| crystal | space group | case | functional | remark | result |
|---|---|---|---|---|---|
| Fe3Al2 | R-3m | - | ML-r2SCAN | - | permittivity at 633 nm (ε2) 17 |
| Ca2AlGaSn4O12 | P-1, triclinic | - | ML-r2SCAN+U | - | longitudinal sound speed 6.0 km/s |
| amorphous La37Ge33Y30 oxynitride with 25% N | - | - | ML-r2SCAN+rVV10 | a learned potential made the glass | mean bond length 2.29 Å |
| K3Yb(BO3)2 | Pnnm, orthorhombic | at 300 kelvin | ML-r2SCAN | - | isochoric heat capacity 2.1 MJ/(m³ K) |
| melt-quenched amorphous La2O3–HfO2–Y2O3 (36.3 mol% La2O3, 51.9 mol% HfO2, 11.9 mol% Y2O3) | - | - | ML-r2SCAN+rVV10 | a learned potential made the glass | mean coordination of the cations 6.5 |
| Bi5Sb7 | Cm, monoclinic | - | ML-r2SCAN+rVV10 | - | formation energy with spin-orbit coupling 0.0 eV/atom |
| ZrVPd12C3 | C2/m, monoclinic | - | ML-r2SCAN | - | volume 14 Å³/atom |
| La2O3 | P-3m1, trigonal | - | ML-r2SCAN | - | hole polaron mass 4 m_e |